Surrogate-model predictions

compound, symmetry, case, method, remark, result
β-trisilicon tetranitride, P63/m, Hf-Li pair (Hf_Si–Li_Si), ML-HSE06, shallow levels aren't counted, (2-/-) thermodynamic transition level above the valence band edge 2.17 eV
sapphire (aluminium oxide), -, Ge-Cu pair (Ge_Al–Cu_i), surrogate HSE06, shallow levels aren't counted, (3+/4+) thermodynamic transition level above the valence band edge 0.25 eV
sinoite (disilicon dinitride oxide), -, Ga-Lu pair (Ga_Si–Lu_Si), ML-estimated HSE06, shallow levels aren't counted, (0/+) thermodynamic transition level above the valence band edge 0.37 eV
monoclinic zirconium oxide, P21/c, In-Fe pair (In_Zr–Fe_i), ML-HSE06, shallow levels aren't counted, (3-/2-) thermodynamic transition level above the valence band edge 5.16 eV
wurtzite aluminium nitride, P63mc, Mn-Y pair (Mn_Al–Y_Al), estimated HSE06, shallow levels aren't counted, (0/+) thermodynamic transition level above the valence band edge 1.33 eV
alpha-quartz silicon dioxide, P3221, F-Na pair (F_O–Na_i), ML-HSE06, shallow levels aren't counted, (2-/0) thermodynamic transition level above the valence band edge 7.59 eV
fluorite calcium difluoride, -, Ge-Sn pair (Ge_Ca–Sn_Ca), ML-estimated HSE06, shallow levels aren't counted, (0/2+) thermodynamic transition level above the valence band edge 5.16 eV
BN, F-43m, C on B's site next to Zn on B's site, ML-predicted HSE06, shallow levels aren't counted, (2-/0) thermodynamic transition level above the valence band edge 5.59 eV
zinc-blende ZnSe, F-43m, As on Zn's site next to La on Zn's site, estimated HSE06, shallow levels aren't counted, (+/2+) thermodynamic transition level above the valence band edge 1.31 eV
rhombohedral lanthanum aluminum oxide, -, Ca-Zn pair (Ca_La–Zn_Al), ML-predicted HSE06, shallow levels aren't counted, (2-/-) thermodynamic transition level above the valence band edge 0.86 eV
zinc-blende SiGe, F-43m, "N on Ge's site next to Pt on Ge's site, an ordered alloy", ML-HSE06, shallow levels aren't counted, (0/+) thermodynamic transition level above the valence band edge 0.26 eV
ZB indium(III) phosphide, -, complex of Sn on the In site and a vanadium interstitial defect, ML-HSE06, shallow levels aren't counted, (2+/3+) thermodynamic transition level above the valence band edge 0.32 eV
A-lanthanum(III) oxide, -, Te-vacancy pair (Te_O–V_La), ML-HSE06, shallow levels aren't counted, (3-/-) thermodynamic transition level above the valence band edge 2.72 eV
CuAu-I ordered In0.5Ga0.5As, P-4m2, "Sc-Mn pair (Sc_In–Mn_i), an ordered alloy", estimated HSE06, shallow levels aren't counted, (+/2+) thermodynamic transition level above the valence band edge 0.27 eV
wurtzite beryllia, -, Li-K pair (Li_Be–K_i), ML-estimated HSE06, shallow levels aren't counted, (2-/0) thermodynamic transition level above the valence band edge 9.2 eV
4H-carborundum, P63mc, As-Mg pair (As_Si–Mg_Si), ML-estimated HSE06, shallow levels aren't counted, (0/+) thermodynamic transition level above the valence band edge 0.31 eV
rutile SnO2, P42/mnm, In on Sn's site next to In on Sn's site, ML-predicted HSE06, shallow levels aren't counted, (0/+) thermodynamic transition level above the valence band edge 0.13 eV
InGaZnO4, P2/m, "Al on In's site next to a vacancy of Zn, an ordered alloy", ML-HSE06, shallow levels aren't counted, (2-/+) thermodynamic transition level above the valence band edge 1.23 eV
cubic gallium(III) arsenide, -, O-P pair (O_As–P_Ga), ML-estimated HSE06, shallow levels aren't counted, (-/+) thermodynamic transition level above the valence band edge 1.21 eV
anatase titania, I41/amd, Sr-vacancy pair (Sr_Ti–V_Ti), ML-HSE06, shallow levels aren't counted, (4-/2-) thermodynamic transition level above the valence band edge 2.12 eV
monoclinic HfO2, P21/c, vacancy of O next to interstitial Li, surrogate HSE06, shallow levels aren't counted, (+/3+) thermodynamic transition level above the valence band edge 3.4 eV
2H-MoS2, P63/mmc, Ca on Mo's site next to Sc on Mo's site, ML-estimated HSE06, shallow levels aren't counted, (2-/-) thermodynamic transition level above the valence band edge 0.66 eV
bixbyite indium sesquioxide, -, Hf-Se pair (Hf_In–Se_O), surrogate HSE06, shallow levels aren't counted, (5+/7+) thermodynamic transition level above the valence band edge 0.33 eV
carbon, Fd-3m, Al-F pair (Al_C–F_i), ML-predicted HSE06, shallow levels aren't counted, (2-/-) thermodynamic transition level above the valence band edge 3.2 eV